ML-r²SCAN+rVV10 gives TeSeO6 (Pma2) a rigidity modulus of 62 GPa.

ML-DFT (r2SCAN) predicts that Ca2Ti7MnZn6O24 (Immm) has an E_f of -2.74 eV per atom.

ML-DFT (r2SCAN) gives the (001) surface of Mo2Bi (Pbcn) a surface energy of 0.18 J m⁻².

ML-r²SCAN+U and HSE06 predicts that Mn2Cr2SnO8 (Cc) has an optical dielectric constant of 5.08.

ML-r²SCAN+rVV10 predicts that MoS2 monolayer supported on AuIn2(111) has an unrelaxed work of separation W_sep of 0.47 J m⁻².

ML-r²SCAN+rVV10 with HSE06 band edges gives F-43m AlAs(110) on Cmc21 Si2N2O(110) a valence band offset (AlAs relative to Si2N2O) of 1.81 eV.

ML-DFT (r2SCAN) gives Na2Y6Ge3Mo3O26 (P2_1) an average electron effective mass of 13.6 m₀.

ML-DFT (r2SCAN) predicts that ScCuAl (Amm2) has a plasma energy of 3.27 eV.

ML-DFT (r2SCAN) gives Ra2LuNbO6 (Fm-3m) a hole effective mass mh* of 2.23 m₀.

ML-DFT (r2SCAN) gives the La–Hf antisite pair in La8Hf9Si3S9O27 (P-1) (charge: 0) an energy cost of swapping two nearby atoms of 2.07 eV.

ML-DFT (r2SCAN) gives crystalline Mo3VC4 on amorphous ZrO2 (remark: a learned potential made the glass) an unrelaxed work of separation of 1.38 J m⁻².

ML-r²SCAN+rVV10 gives a cubic CoAl(110)/body-centered cubic Ta(110) stack (remark: this method failed a lab check) a work of separation W_sep of 4.91 J m⁻².

ML-r²SCAN+rVV10 predicts that a (11-2)-oriented surface of Rh2AuZn8 (C2/m) has a surface energy of 1.32 J m⁻².

ML-DFT (r2SCAN) gives a neutral missing sulfur atom in KBiP2S6 (P2_1) (S-rich growth conditions) an energy of formation of 1.05 eV.

ML-hybrid DFT (HSE06) predicts that the (011) surface of Sr2Al(PO4)2·4H2O (P-1) (from the bulk band edges) has an E_vac − E_VBM of 7.40 eV.

ML-r²SCAN with HSE06 band edges predicts that Zr3Si2 on 4H-SiC(000-1) (remark: this method failed a lab check) has a barrier height ΦBn of 1.26 eV.

ML-DFT (r2SCAN) predicts that K2BaZn2GePt4 (P1) has a plasma energy of 2.73 eV.

ML-DFT (r2SCAN) predicts that a (10-14)-oriented surface of NaScSe2 (R-3m) has an E_vac − E_VBM of 5.27 eV.

ML-r²SCAN+rVV10 gives YInN2 (R-3m) (temperature: 300) an average lattice thermal conductivity κL at room temperature without isotope scattering (Boltzmann transport equation, r2SCAN) of 12.2 W/(m·K).

ML-r²SCAN with HSE06 band edges predicts that a substitutional hafnium impurity at the niobium site in lutetium niobate (P2/c) (remark: further charges may be stable) has a (0/+) charge transition level above the VBM of 0.61 eV.

ML-DFT (r2SCAN) predicts that a-Ta2O5-SiO2 (48.1 mol% Ta2O5, balance SiO2) (remark: a learned potential made the glass) has a low-frequency dielectric constant of 11.3.

ML-r²SCAN+rVV10 gives Rb2LiSbCl6 (P1) an average electron effective mass of 1.34 m₀.

an ML model of a dielectric-dependent hybrid + spin-orbit coupling predicts that the β-AlGaO3/β-Al1.5Ga0.5O3 heterojunction, (−201) orientation, at the in-plane lattice constant of β-Al0.5Ga1.5O3 (remark: this method failed a lab check) has a valence band offset (β-AlGaO3 relative to β-Al1.5Ga0.5O3) of 0.19 eV.

ML-DFT (r2SCAN) gives NaMn(CN)3 (P2_1/c) a compression modulus of 35.2 GPa.

ML-DFT (r2SCAN) predicts that BiScO3 (Pcca) (at 300 K) has a lattice thermal conductivity κl in the absence of isotopic disorder of 3.6 W/(m·K).

ML-r²SCAN+rVV10 gives Sb2Te3 monolayer supported on Pd(100) an unrelaxed work of separation W_sep of 2.36 J m⁻².

ML-DFT (r2SCAN) predicts that amorphous Fe47Co18B35 (remark: a learned potential made the glass) has an energy of formation of -0.04 eV per atom.

ML-DFT (r2SCAN) predicts that Ca5Ag4La (P4/mmm) has an estimated band gap Eg of 0.00 eV.

ML-DFT (r2SCAN) predicts that the (011) surface of VGaSi2 (C2) has a surface energy of 1.62 J m⁻².

ML-r²SCAN+rVV10 with HSE06 band edges predicts that Fd-3m LiZn(111) on P4/nmm Ba2OTe(001) (remark: this method failed a lab check) has a barrier height ΦBn of 0.36 eV.

ML-r²SCAN+rVV10 gives Sc4HfN5 (I4/mmm) an E_f of -2.28 eV per atom.

ML-r²SCAN on a learned potential's paths predicts that Ag migration by the vacancy mechanism in Ag2O (Pn-3m) (charge: 1, path: the easiest) has a migration energy barrier of 0.16 eV.